Estimated by a model fitted to DFT

* tetragonal Rb₂CaH₄(001)/tetragonal CaHBr(001) interface: ML-estimated r2SCAN+rVV10 W_sep 0.15 J m⁻²
* tetragonal Zr₂Ni(211)/hexagonal NbAu₂(101̄0) interface: ML-estimated r2SCAN+rVV10 W_sep 4.43 J m⁻²
* rhombohedral Bi(011̄2)/orthorhombic MgNb₂O₆(010) interface: ML-estimated r2SCAN+rVV10 (remark: this method failed a lab check: work of separation) W_sep 0.44 J m⁻²
* cubic NdZn(110)/cubic KCl(110) interface: ML-estimated r2SCAN+rVV10 (remark: this method failed a lab check: work of separation) W_sep 0.52 J m⁻²
* tetragonal YSi₂(103)/rhombohedral BiI₃(0001) interface: ML-estimated r2SCAN+rVV10 (remark: this method failed a lab check: work of separation) W_sep 0.34 J m⁻²
* hexagonal Zn(101̄0)/cubic Pd(111) interface: ML-estimated r2SCAN+rVV10 W_sep 4.12 J m⁻²
* monoclinic Nb₆C₅(111̄)/cubic PaN(111) interface: ML-estimated r2SCAN+rVV10 W_sep 4.01 J m⁻²
* hexagonal HfB₂(0001)/hexagonal TiB₂(0001) interface: ML-estimated r2SCAN+rVV10 W_sep 9.5 J m⁻²
* cubic ThRh₃(100)/monoclinic NbSb₂(201̄) interface: ML-estimated r2SCAN+rVV10 W_sep 3.5 J m⁻²
* tetragonal In(101)/hexagonal HfB₂(112̄0) interface: ML-estimated r2SCAN+rVV10 W_sep 2.27 J m⁻²
* tetragonal ThOS(001)/cubic InSb(110) interface: ML-estimated r2SCAN+rVV10 W_sep 0.25 J m⁻²
* I41md NbAs(001) on Fm-3m NaF(100): ML-estimated r2SCAN+rVV10 (remark: this method failed a lab check: work of separation) W_sep 0.4 J m⁻²
* cubic BaO(100)/tetragonal In₂S₃(001) interface: ML-estimated r2SCAN+rVV10 W_sep 0.88 J m⁻²
* cubic Ni₃Ge(110)/cubic SrF₂(111) interface: ML-estimated r2SCAN+rVV10 (remark: this method failed a lab check: work of separation) W_sep 0.94 J m⁻²
* hexagonal Zr(0001)/orthorhombic Bi₂GeO₅(100) interface: ML-estimated r2SCAN+rVV10 (remark: this method failed a lab check: work of separation) W_sep 4.79 J m⁻²
* cubic ZnTe(110)/cubic MgS(100) interface: ML-estimated r2SCAN+rVV10 W_sep 0.23 J m⁻²
* P63/mmc Tc(0001) on Fm-3m HfN(100): ML-estimated r2SCAN+rVV10 W_sep 3.59 J m⁻²
* cubic ErAs(100)/cubic ZrRu(111) interface: ML-estimated r2SCAN+rVV10 W_sep 2.66 J m⁻²
* cubic VH₂(111)/cubic BN(100) interface: ML-estimated r2SCAN+rVV10 (remark: this method failed a lab check: work of separation) W_sep 2.36 J m⁻²
* Pm-3m SrTl(100) on Pm-3m NbIr3(110): ML-estimated r2SCAN+rVV10 W_sep 3.27 J m⁻²
* cubic TaC(100)/orthorhombic BiF₃(010) interface: ML-estimated r2SCAN+rVV10 (remark: this method failed a lab check: work of separation) W_sep 0.9 J m⁻²
* P21/c SrNb2O6(010) on Cc Cu2GeSe3(010): ML-estimated r2SCAN+rVV10 W_sep 0.65 J m⁻²
* tetragonal TmOI(001)/orthorhombic SrBi₂Ta₂O₉(100) interface: ML-estimated r2SCAN+rVV10 W_sep 0.3 J m⁻²
* cubic NbIr₃(110)/rhombohedral LaCuO₃(101̄4) interface: ML-estimated r2SCAN+rVV10 W_sep 4.25 J m⁻²
* cubic Li₃NbO₄(100)/tetragonal NdOCl(001) interface: ML-estimated r2SCAN+rVV10 W_sep 0.33 J m⁻²
* Sc(0001)/Ni₂Si(101) stack: ML-estimated r2SCAN+rVV10 (remark: this method has passed no lab check, and failed one on pairs that react) W_sep 4.01 J m⁻²
* Pnma NiGe(011) on Pm-3m NbO(100): ML-estimated r2SCAN+rVV10 W_sep 2.85 J m⁻²
* cubic HfN(100)/rhombohedral LaCuO₂(011̄2) interface: ML-estimated r2SCAN+rVV10 (remark: this method failed a lab check: work of separation) W_sep 1.49 J m⁻²
* tetragonal CaGeN₂(110)/orthorhombic TlF₃(101) interface: ML-estimated r2SCAN+rVV10 W_sep 2.32 J m⁻²
* rhombohedral Ti₅Al₂C₃(0001)/cubic Pt(100) interface: ML-estimated r2SCAN+rVV10 W_sep 6.27 J m⁻²
* monoclinic Pt₃Si(101̄)/cubic CoSi₂(111) interface: ML-estimated r2SCAN+rVV10 W_sep 3.11 J m⁻²
* cubic Y₂C₃(110)/tetragonal ZrAl₃(001) interface: ML-estimated r2SCAN+rVV10 W_sep 2.28 J m⁻²